Estimates, from a fitted model

For each compound: ML-estimated formation enthalpy [eV/atom]; ML-estimated volume per atom [Å³]; ML-estimated θ_D [K]; ML-estimated CTE [10⁻⁶/K]; ML-estimated thermal conductivity [W/(m K)]
Cl₃H₂K [P2₁2₁2₁] | -1.26, 22.4, 207, 41.0, 1.31
NaCPO | -0.83, 17.92, 275, 26.1, 3.31
SrH₂O₂ | -2.01, 11.96, 337, 14.1, 8.1
AgLaRb₂Cl₆ | -2.14, 31.3, 162, 24.6, 0.461
SrBr₂H₄O₂ | -1.55, 15.21, 239, 27.5, 1.21
Cr₃B₂ | -0.38, 9.33, 824, 7.9, 33.0
HfLi | 0.02, 19.90, 240, 15.2, 24.9
CdH₂ | 0.17, 12.43, 243, 25.0, 3.70
ScTb₇O₁₂ | -3.88, 14.79, 413, 8.4, 4.64
MnSc₂O₄ | -3.40, 12.14, 576, 6.6, 7.3
CdBa₂B₁₂C₂ | -0.35, 10.82, 678, 6.7, 11.4
In₉Ba₄ | -0.47, 33.0, 194, 18.7, 5.1
InCs [Pm3̄m] | -0.25, 44.7, 117, 34.5, 1.35
Cs2NaCeBr6 | -2.16, 37.7, 140, 29.0, 0.58
Nb₁.₆₄Fe₁.₃₆S₄ | -1.01, 17.01, 341, 12.8, 3.54
CaMgGe₂O₆ | -2.60, 11.73, 519, 9.0, 5.4